Machine-learning estimates, not calculations

Calculations on Fd-3m LiGa(111) on Pm-3m ZrRh3(110) with ML-predicted r2SCAN+rVV10 yield an ideal work of separation (W_sep) of 3.3 J/m2. With ML-predicted r2SCAN+rVV10, we obtain for P-3m1 BaMg2Sb2(0001) on F-43m AlAs(111)A an ideal work of separation (W_sep) of 1 J/m2. With ML-predicted r2SCAN+rVV10, we obtain for antifluorite Rh2P(100)/tetragonal CuAl2(101) an ideal work of separation (W_sep) of 4.6 J/m2. With ML-predicted r2SCAN+rVV10, we obtain for α-Ti3AlC2(0001)/orthorhombic FeB(001) an ideal work of separation (W_sep) of 4.9 J/m2. Calculations on P6/mmm YGa2(0001) on Fm-3m Yb(100) with ML-predicted r2SCAN+rVV10 yield an ideal work of separation (W_sep) of 2.2 J/m2. Calculations on Pm-3m AuZn(111) on P63/mmc Pt2Si3(0001) with ML-predicted r2SCAN+rVV10 yield an ideal work of separation (W_sep) of 2.3 J/m2. With ML-predicted r2SCAN+rVV10, we obtain for cubic Ni3Ge(100)/tetragonal ThOS(001) (remark: this method failed a lab check: work of separation) an ideal work of separation (W_sep) of 2.4 J/m2. With ML-predicted r2SCAN+rVV10, we obtain for Pbcn Mo2C(010) on Fm-3m Ir(111) an ideal work of separation (W_sep) of 5.4 J/m2. With ML-predicted r2SCAN+rVV10, we obtain for hcp Tl(0001)/rhombohedral CsGeI3(11-20) (remark: this method failed a lab check: work of separation) an ideal work of separation (W_sep) of 0.2 J/m2. With ML-predicted r2SCAN+rVV10, we obtain for cubic ScSb(100)/rhombohedral NaYS2(0001) (remark: this method failed a lab check: work of separation) an ideal work of separation (W_sep) of 0.3 J/m2. With ML-predicted r2SCAN+rVV10, we obtain for hexagonal YB2(10-10)/CrB-type NiB(010) an ideal work of separation (W_sep) of 3.9 J/m2. Calculations on kagome CoSn(20-21)/tetragonal TaO2(100) with ML-predicted r2SCAN+rVV10 yield an ideal work of separation (W_sep) of 1.4 J/m2. Calculations on hexagonal Ru(10-11)/hcp Lu(10-11) with ML-predicted r2SCAN+rVV10 yield an ideal work of separation (W_sep) of 4.5 J/m2. With ML-predicted r2SCAN+rVV10, we obtain for Pm-3m CoAl(110) on Pm-3m ZrRh3(100) an ideal work of separation (W_sep) of 4.5 J/m2. With ML-predicted r2SCAN+rVV10, we obtain for tetragonal CdSiAs2(110)/orthorhombic MgB4(001) an ideal work of separation (W_sep) of 1.8 J/m2. Calculations on Fm-3m Rh(111) on I4/mcm W2B(211) with ML-predicted r2SCAN+rVV10 yield an ideal work of separation (W_sep) of 5.7 J/m2. With ML-predicted r2SCAN+rVV10, we obtain for rhombohedral RbTmS2(10-14)/orthorhombic BaPbO3(121) an ideal work of separation (W_sep) of 0.9 J/m2. Calculations on orthorhombic OsP2(010)/trigonal SnS2(0001) with ML-predicted r2SCAN+rVV10 yield an ideal work of separation (W_sep) of 0.1 J/m2. Calculations on WC-type ZrTe(10-11)/C40 TaGe2(10-11) with ML-predicted r2SCAN+rVV10 yield an ideal work of separation (W_sep) of 2.5 J/m2. With ML-predicted r2SCAN+rVV10, we obtain for rhombohedral Pt2Te3(0001)/orthorhombic Zr3AlN(010) an ideal work of separation (W_sep) of 2.4 J/m2. With ML-predicted r2SCAN+rVV10, we obtain for orthorhombic Mo2C(101)/cubic CoGa(111) an ideal work of separation (W_sep) of 4.8 J/m2. Calculations on the V(110)/TiSi(110) interface with ML-predicted r2SCAN+rVV10 (remark: this method has passed no lab check, and failed one on pairs that react) yield a separation work of 4.1 J/m2. Calculations on orthorhombic ScSi(010)/hexagonal Nb2GaC(0001) with ML-predicted r2SCAN+rVV10 yield an ideal work of separation (W_sep) of 3.1 J/m2. Calculations on cubic FeNi3(111)/monoclinic BiSe2(100) with ML-predicted r2SCAN+rVV10 (remark: this method failed a lab check: work of separation) yield an ideal work of separation (W_sep) of 2.4 J/m2. With ML-predicted r2SCAN+rVV10, we obtain for the Ni(001)/HfSi(210) interface (remark: this method has passed no lab check, and failed one on pairs that react) a separation work of 4.2 J/m2. Calculations on the Hf(0001)/diamond-type C(111) interface with ML-predicted r2SCAN+rVV10 (remark: this method failed its lab check) yield a separation work of 3.1 J/m2. With ML-predicted r2SCAN+rVV10, we obtain for I41md NbAs(103) on P6/mmm YbSi2(11-21) an ideal work of separation (W_sep) of 1.7 J/m2. With ML-predicted r2SCAN+rVV10, we obtain for the Be(0001)/rutile-type GeO2(101) interface (remark: this method failed a lab check: a work of adhesion's change between two substrates) a separation work of 2.3 J/m2. Calculations on P6/mmm NbAu2(11-20) on Fm-3m Ir(110) with ML-predicted r2SCAN+rVV10 yield an ideal work of separation (W_sep) of 4.7 J/m2. Calculations on ZrSi2-type HfGe2(021)/cubic K2Se(110) with ML-predicted r2SCAN+rVV10 (remark: this method failed a lab check: work of separation) yield an ideal work of separation (W_sep) of 0.6 J/m2. With ML-predicted r2SCAN+rVV10, we obtain for hexagonal WC(11-20)/orthorhombic Ge2ON2(110) (remark: this method failed a lab check: work of separation) an ideal work of separation (W_sep) of 3.4 J/m2. With ML-predicted r2SCAN+rVV10, we obtain for I4/mcm CsN3(112) on Pm-3m RbCaF3(110) an ideal work of separation (W_sep) of 0.7 J/m2.